| formula | space group | theory | remark | result |
|---|---|---|---|---|
| non-crystalline Zr0.47Ta0.31Hf0.22O2.155 | - | ML-r2SCAN with HSE06's shift | a learned potential made the glass; this method failed a lab check | predicted Tauc gap 4.9 eV |
| RbUPO6 | Ima2 | ML-r2SCAN meta-GGA | - | mean electron effective mass 44 electron masses |